{"formula": "NaSiON", "sg": "Pmn2_1", "xc": "ML-r2SCAN", "me* [m₀]": 0.44}
{"formula": "C10H16Cl2N4O8", "sg": "P-1", "xc": "ML-r2SCAN+rVV10", "me* [m₀]": 8.2}
{"formula": "Ba5CdSi2SeO13", "sg": "Cm", "xc": "ML-r2SCAN", "me* [m₀]": 0.66}
{"formula": "AgLiCs2Te2", "sg": "Ibam", "xc": "ML-r2SCAN+rVV10", "me* [m₀]": 0.270}
{"formula": "IrBaNaH6", "sg": "F-43m", "xc": "ML-r2SCAN", "me* [m₀]": 0.69}
{"formula": "Bi3Na3Rb2Fr4I18", "sg": "P3m1", "xc": "ML-r2SCAN+rVV10", "me* [m₀]": 0.49}
{"formula": "NiRaO3", "sg": "P6_3/mmc", "xc": "ML-r2SCAN+U", "me* [m₀]": 1.97}
{"formula": "TiMgLi2Te4", "sg": "I-42m", "xc": "ML-r2SCAN", "me* [m₀]": 1.87}
{"formula": "germanium ditelluride (GeTe2)", "sg": "I-42d", "xc": "ML-r2SCAN", "me* [m₀]": 0.42}
{"formula": "CoTlF5", "sg": "C2/c", "xc": "ML-r2SCAN+U", "me* [m₀]": 0.61}
{"formula": "C4H8FeN2O6", "sg": "P2_1", "xc": "ML-r2SCAN+U+rVV10", "me* [m₀]": 11.4}
{"formula": "Li2ZnSi2Ni2O8", "sg": "P222_1", "xc": "ML-r2SCAN+U", "me* [m₀]": 5.4}
{"formula": "In3AsO4", "sg": "P6_3", "xc": "ML-r2SCAN", "me* [m₀]": 0.48}
{"formula": "IrMgF6", "sg": "P-1", "xc": "ML-r2SCAN", "me* [m₀]": 22.2}
{"formula": "BaNaPS4", "sg": "P2_1/m", "xc": "ML-r2SCAN", "me* [m₀]": 0.81}
{"formula": "Si12H18CoO4", "sg": "P-1", "xc": "ML-r2SCAN+rVV10", "me* [m₀]": 8.6}
{"formula": "Al3KCs2F12", "sg": "Pna2_1", "xc": "ML-r2SCAN", "me* [m₀]": 0.52}
{"formula": "Mg2HF3", "sg": "P2_1", "xc": "ML-r2SCAN", "me* [m₀]": 0.73}
{"formula": "ordered Si0.6Sn0.4", "sg": "I-4m2", "xc": "ML-r2SCAN, without spin-orbit coupling, over all directions", "me* [m₀]": 0.28}
{"formula": "silver metaniobate (AgNbO3)", "sg": "Cmcm", "xc": "ML-HSE06 with spin-orbit coupling where it matters, over all directions", "me* [m₀]": 0.49}
{"formula": "PtPdS4", "sg": "C2/m", "xc": "ML-r2SCAN+rVV10", "me* [m₀]": 0.52}
{"formula": "AgSbCl4", "sg": "C2/c", "xc": "ML-r2SCAN+rVV10", "me* [m₀]": 1.45}
{"formula": "ScTl3H2Ru3I10", "sg": "Pnma", "xc": "ML-r2SCAN+rVV10", "me* [m₀]": 2.22}
{"formula": "La2Cs2Te3S", "sg": "P3m1", "xc": "ML-r2SCAN+rVV10", "me* [m₀]": 0.60}